Estimated by a model fitted to DFT

{"compound": "CsBr(110) with a Mg3P2(110) overlayer", "method": "estimated r²SCAN+rVV10", "separation work [J m⁻²]": 0.53}
{"compound": "ZnP2(001) with a Rb2TeCl6(100) overlayer", "method": "estimated r²SCAN+rVV10", "separation work [J m⁻²]": 0.39}
{"compound": "Si(110) with a CoSb3(110) overlayer", "method": "estimated r²SCAN+rVV10", "separation work [J m⁻²]": 1.94}
{"compound": "Fe(110) on IrO2(101) (rutile structure)", "method": "estimated r²SCAN+rVV10", "remark": "this method has passed no lab check, and failed one on pairs that react", "ideal work of separation (W_sep) [J m⁻²]": 4.08}
{"compound": "NdN(100) with a Sb2Te3(0001) overlayer", "method": "estimated r²SCAN+rVV10", "separation work [J m⁻²]": 0.69}
{"compound": "MgSiN2(010) with a Ru(10-11) overlayer", "method": "estimated r²SCAN+rVV10", "remark": "this method failed a lab check: work of separation", "separation work [J m⁻²]": 2.51}
{"compound": "MoSe2(0001) with a Pt(110) overlayer", "method": "estimated r²SCAN+rVV10", "remark": "this method failed a lab check: work of separation", "separation work [J m⁻²]": 1.61}
{"compound": "Ni(100) with a CuAl(001) overlayer", "method": "estimated r²SCAN+rVV10", "separation work [J m⁻²]": 3.99}